Estimates, from a fitted model

# ML-estimated energy gap [eV]; ML-estimated volume per atom [Å³]; ML-estimated heat of formation [eV/atom]
Ba3Zn2In4Te11 = 1.47 34.9 -0.9
SnCu₂MgSe₄ = 1.18 23.8 -0.62
Tb4Ti(SO)4 = 0.97 17.37 -3.0
Cd0.77Zn0.23O = 2.51 12.38 -1.4
Tb₀.₉₈Fe₀.₉₉Ga₀.₀₁O₃ = 2.08 11.38 -2.9
Ca₂CoS₀.₀₁Te₀.₉₉O₆ (No. 225) = 3.13 11.74 -2.3
LiYbGe₂S₆ = 2.13 21.7 -1.1
Sr₃Ge₂Se₇ = 2.12 28.3 -1.3